formula & theory & remark & ρ [g cm⁻³] \\
\hline
glassy lanthanum boron tungsten niobium oxide (La₀.₆₆B₀.₁₆W₀.₁₃Nb₀.₀₅O₁.₇₄₅) & ML-r2SCAN+rVV10 & a learned potential made the glass & 6.01 \\
amorphous W32Al27Si21Y20 oxynitride with 32% N & ML-r2SCAN+rVV10 & a learned potential made the glass & 5.36 \\
amorphous Zr50Al35Ca15 oxide & ML-r2SCAN+rVV10 & a learned potential made the glass & 4.38 \\
melt-quenched amorphous TeTiOx (Te:Ti = 74:26) & ML-r2SCAN+rVV10 & a learned potential made the glass & 5.17 \\